This document contains no calculations or measurements, only machine-learned estimates of what each named method would give. Some random noise has been added.

For a single Sn atom replacing Si placed at the PdGe-on-Si(111) interface (remark: an idealized interface), the ML-predicted r2SCAN segregation energy (energy change on moving the dopant from inside the semiconductor to its most stable interface site) is -0.4 eV.
The short answer is that the ML-predicted r2SCAN interfacial dopant segregation energy for an extra H atom between lattice sites where TaV2 meets Si(110) (remark: an idealized interface) is -1.4 eV.
Turning to an interstitial H atom attached to a vacant site bordered by two S in substitutional positions in Ge, the ML-predicted HSE06 interstitial detachment energy (cost of moving the added interstitial far from the cluster, all species neutral) amounts to 2.1 eV.
According to ML-predicted HSE06, the interstitial-to-cluster binding energy for an extra Fe atom between lattice sites trapped by a vacancy decorated with one Te on adjacent substitutional sites in germanium (remark: all defects neutral) equals 2.9 eV.
Method: ML-predicted r2SCAN+rVV10; property: relaxed separation energy per unit area; structure: an interface holding 5.7 atoms of O per square nanometre between Ni(001) and baddeleyite-type HfO2(-111) (remark: this method failed a lab check: a work of adhesion's change between two substrates); value: about 1.3 J/m².
The table lists the ML-predicted HSE06 total binding energy (fully separated minus clustered, neutral charge states throughout) for the vacancy-dopant cluster Ge3SeV in silicon as 3.84 eV.
Here the defect-defect binding energy for a complex of an interstitial Al atom and the Se-on-Si substitution at nearest-neighbour separation in SiGe (remark: all defects neutral) is given by ML-predicted HSE06 as about 1.5 eV.
Method: ML-predicted r2SCAN; property: segregation energy (minimum dopant energy over interface sites minus its energy within the semiconductor); structure: Cr at an interstitial site placed at the amorphous Al0.6Si0.4O1.7-on-Si(001) interface (remark: an idealized interface; a learned potential made the glass); value: about -0.29 eV.
Property: neutral complex binding energy; system: an interstitial W atom paired with Sn on the Si sublattice at nearest-neighbour distance in Si; ML-predicted HSE06 value: about 0.32 eV.
In this work, the energy of segregation (dopant at the optimal interface site minus dopant in the semiconductor) for the N-on-Si substitution at the buried interface of Na-covered Si(110) (remark: an idealized interface) at the ML-predicted r2SCAN level is -2.5 eV.
In the ML-predicted HSE06 description of substitutional Br on the Se site paired with the Br-on-Se substitution at nearest-neighbour distance in zinc-blende ZnSe (remark: all defects neutral), the binding energy is about 0.3 eV.
ML-predicted r2SCAN predicts the work of separation for the Cr(110)-on-SiO2(111) (α-cristobalite structure) interface carrying an amount of P equivalent to 0.11 ML (remark: not checked against measurements) to be 0.7 J/m².
ML-predicted HSE06 puts the neutral-pair binding energy (positive when the pair is more stable than its separate neutral parts) for interstitial H and In substituting for Si on neighbouring sites in SiGe, ordered as zinc blende (the real alloy is random) at about 1.8 eV.
The binding energy (cost of moving the two defects far apart, all species neutral) obtained with ML-predicted HSE06 for C on the Ge sublattice and a substitutional N atom side by side in germanium is 0.3 eV.
Going by ML-predicted HSE06, the neutral complex binding energy for a pair of adjacent defects in zinc-blende ZnSe comprising one Ta atom in place of a host Zn atom and substitutional Cl on the Se site should be 0.56 eV.
